Estimates from a network trained on simulations (not first-principles results)

Calculations on Zn₂InPS₂ (Imm2, #44) with ML-r²SCAN yield a r2SCAN-calculated ε_inf of 6.64. With ML-r²SCAN, we obtain for Li₆BaCa₃Sb₂N₈ (Cm, #8) a r2SCAN-calculated ε_inf of 5.39. With ML-HSE, we obtain for K₂CS₃ (P2₁/c, #14) a high-frequency dielectric constant ε∞ of 3.11. Calculations on Cr₃(AsO₄)₂ (P2₁/c, #14) with ML-r²SCAN+U and PBEsol+U yield a high-frequency dielectric constant ε∞ of 4.18. Calculations on Li₂FeF₄ (I4/mmm, #139) with ML-r²SCAN+U and HSE06 yield a high-frequency dielectric constant ε∞ of 2.12. Calculations on Ac₄LaAsO₉ (P2₁/m, #11) with ML-r²SCAN yield a r2SCAN-calculated ε_inf of 4.08. Calculations on ordered Mg₂.₅Zn₀.₅N₂ (Pmmn, #59) with ML-r²SCAN yield a high-frequency dielectric constant ε∞ of 5.29. Calculations on Ra₄Nb₂WO₁₂ (R3̄m, #166) with ML-r²SCAN yield a r2SCAN-calculated ε_inf of 4.65. With ML-r²SCAN+U, we obtain for Pr2Ni3O8 (C2/m) a high-frequency dielectric constant ε∞ of 6.50. With ML-r²SCAN, we obtain for Lu2MgSe4 (Fd-3m) a r2SCAN-calculated ε_inf of 5.75. Calculations on calcium selenate (CaSeO₄) (P2₁3, #198) with ML-r²SCAN yield a r2SCAN-calculated ε_inf of 2.63. With ML-HSE, we obtain for CuH35C22N2O15 (P42nm) a high-frequency dielectric constant ε∞ of 2.47. With ML-r²SCANh, we obtain for HfGe7O16 (P21) a high-frequency dielectric constant ε∞ of 2.84. Calculations on C₁₃H₉FO₃ (P1̄, #2) with ML-HSE yield a high-frequency dielectric constant ε∞ of 2.93. With ML-HSE, we obtain for MgGa₂Te₃S (P1, #1) a high-frequency dielectric constant ε∞ of 6.78. Calculations on FeSb₂As₂ (C222₁, #20) with ML-HSE yield a high-frequency dielectric constant ε∞ of 23.3. With ML-HSE, we obtain for LiYS₂ (R3̄m, #166) a high-frequency dielectric constant ε∞ of 5.08. Calculations on SnCd₃Se₄ (Pm, #6) with ML-r²SCAN and r²SCAN+rVV10 yield a high-frequency dielectric constant ε∞ of 7.98. Calculations on Y₂IF₅ (Cmmm, #65) with ML-r²SCAN yield a r2SCAN-calculated ε_inf of 2.78. With ML-HSE, we obtain for TiHf₂O₆ (C2/c, #15) a high-frequency dielectric constant ε∞ of 4.62. Calculations on Ca₃GeO₅ (I4/mcm, #140) with ML-r²SCAN0 yield a high-frequency dielectric constant ε∞ of 3.08. With ML-r²SCAN, we obtain for Sr₂Li₃BeF₉ (C2/c, #15) a high-frequency dielectric constant ε∞ of 2.05. With ML-r²SCAN+U and HSE06, we obtain for LaFe₃(InO₃)₄ (R3̄, #148) a high-frequency dielectric constant ε∞ of 4.77. With ML-HSE, we obtain for C₁₂H₂₄Br₂CaN₆O₇ (C2, #5) a high-frequency dielectric constant ε∞ of 2.53. Calculations on LiMg₆GaO₈ (Fm3̄m, #225) with ML-r²SCAN yield a r2SCAN-calculated ε_inf of 3.08. Calculations on Ba9Sr3Ti2C6O28 (P2/m) with ML-r²SCAN yield a high-frequency dielectric constant ε∞ of 3.35. Calculations on Mg₂B₆Sb₄S₉ (P1̄, #2) with ML-HSE yield a high-frequency dielectric constant ε∞ of 6.95. With ML-r²SCAN and r²SCAN+rVV10, we obtain for Al2FeSi2P8Os (Cc) a high-frequency dielectric constant ε∞ of 15.3. With ML-r²SCAN, we obtain for Ba₇AgSb₂P₃ (C2, #5) a r2SCAN-calculated ε_inf of 9.5. Calculations on potassium tetrafluorocobaltate(II) (K₂CoF₄) (I4/mmm, #139) with ML-r²SCAN+U and HSE06 yield a high-frequency dielectric constant ε∞ of 2.06. With ML-HSE, we obtain for KRbLaTlF₈ (P1̄, #2) a high-frequency dielectric constant ε∞ of 2.27. Calculations on GaScO₃ (Pna2₁, #33) with ML-r²SCAN yield a r2SCAN-calculated ε_inf of 4.05.